Estimates for ideal, clean interfaces

P41212 SiO2(100) on Pbcm TlF(100) by ML-predicted r2SCAN+rVV10 -> interface separation energy 0.84 J m⁻²
Li3As(10-11) covered by NbRu(110) by ML-predicted r2SCAN+rVV10 (remark: this method failed a lab check: work of separation) -> interface separation energy 1.97 J m⁻²
ZrSiO4(110) covered by LuVO4(110) by ML-predicted r2SCAN+rVV10 -> interface separation energy 1.65 J m⁻²
Ag(100) covered by TiIr3(100) by ML-predicted r2SCAN+rVV10 -> interface separation energy 3.4 J m⁻²
Fm-3m Al(100) on Im-3m Li(100) by ML-predicted r2SCAN+rVV10 -> interface separation energy 1.71 J m⁻²
BaO(100) covered by NaErS2(10-14) by ML-predicted r2SCAN+rVV10 -> interface separation energy 1.03 J m⁻²
CoAl(110) on HfO2(101) (tetragonal zirconia structure) by ML-predicted r2SCAN+rVV10 (remark: this method failed a lab check: a work of adhesion's change between two substrates) -> work of interfacial separation per unit area 1.28 J m⁻²
I41md NbAs(103) on Cmc21 Bi2SiO5(110) by ML-predicted r2SCAN+rVV10 (remark: this method failed a lab check: work of separation) -> interface separation energy 0.54 J m⁻²
ThRh3(100) covered by FeB(110) by ML-predicted r2SCAN+rVV10 -> interface separation energy 4.72 J m⁻²
NbB2(0001) covered by tetragonal YSi2(103) by ML-predicted r2SCAN+rVV10 -> interface separation energy 3.92 J m⁻²
TiB(101) covered by PtSn2(111) by ML-predicted r2SCAN+rVV10 -> interface separation energy 2.91 J m⁻²
InSe(0001) (P63/mmc) covered by CaSb2O6(10-11) by ML-predicted r2SCAN+rVV10 -> interface separation energy 0.3 J m⁻²
CuAu(101) covered by Cs(100) by ML-predicted r2SCAN+rVV10 -> interface separation energy 0.87 J m⁻²
NiSi2(110) covered by Li(100) by ML-predicted r2SCAN+rVV10 -> interface separation energy 1.93 J m⁻²
Ba(110)–NbO(110) interface by ML-predicted r2SCAN+rVV10 (remark: this method has passed no lab check, and failed one on pairs that react) -> work of interfacial separation per unit area 1.82 J m⁻²
PrOBr(001) covered by HfGe2(010) by ML-predicted r2SCAN+rVV10 (remark: this method failed a lab check: work of separation) -> interface separation energy 0.37 J m⁻²
Y2C(0001) covered by ZrW2(110) by ML-predicted r2SCAN+rVV10 -> interface separation energy 2.75 J m⁻²
KO(110) covered by TmAu(100) by ML-predicted r2SCAN+rVV10 (remark: this method failed a lab check: work of separation) -> interface separation energy 2.07 J m⁻²
P213 PdGa(100) on P2/c ZnWO4(010) by ML-predicted r2SCAN+rVV10 (remark: this method failed a lab check: work of separation) -> interface separation energy 0.79 J m⁻²
R-3m Sb2Te3(0001) on Fm-3m HfO2(111) by ML-predicted r2SCAN+rVV10 -> interface separation energy 0.31 J m⁻²
Fd-3m LuRh2(111) on Im-3m W(111) by ML-predicted r2SCAN+rVV10 -> interface separation energy 4.94 J m⁻²
AlTi4N3(0001) covered by HfTe3(001) by ML-predicted r2SCAN+rVV10 -> interface separation energy 2.46 J m⁻²
SnO2(101) covered by ZrRh3(111) by ML-predicted r2SCAN+rVV10 (remark: this method failed a lab check: work of separation) -> interface separation energy 2.93 J m⁻²
TaNi3(010) covered by NiAl(110) by ML-predicted r2SCAN+rVV10 -> interface separation energy 4.27 J m⁻²
Si3Ge(210) [diamond structure (310)] covered by CaAl4O7(100) by ML-predicted r2SCAN+rVV10 -> interface separation energy 1.53 J m⁻²
P63/mmc C(0001) on P63mc ZnS(0001)A by ML-predicted r2SCAN+rVV10 (remark: this method failed a lab check: work of separation) -> interface separation energy 0.19 J m⁻²
Al(001)–Ta-terminated ε-TaN-type TaN(0001) interface by ML-predicted r2SCAN+rVV10 (remark: this method has passed no lab check, and failed one on pairs that react) -> work of interfacial separation per unit area 4.39 J m⁻²
LaFeO3(100) covered by AlGaAs2(100) [zincblende (110)] by ML-predicted r2SCAN+rVV10 -> interface separation energy 2.03 J m⁻²
R-3m MgCN2(01-12) on F-43m BeS(110) by ML-predicted r2SCAN+rVV10 -> interface separation energy 0.38 J m⁻²
MnSb(10-11) covered by TiC(100) by ML-predicted r2SCAN+rVV10 -> interface separation energy 2.24 J m⁻²
HfPdSn(100) covered by Cu2CdSiTe4(001) by ML-predicted r2SCAN+rVV10 -> interface separation energy 1.7 J m⁻²
Co(0001)–B-terminated ZrB2(0001) interface by ML-predicted r2SCAN+rVV10 (remark: this method has passed no lab check, and failed one on pairs that react) -> work of interfacial separation per unit area 5.27 J m⁻²